Estimated by a model fitted to DFT

When Re on Hf's site next to Y on Hf's site in HfO2 (space group Pca21) is calculated with estimated HSE06, the binding energy for all-neutral constituents is 3.56 eV.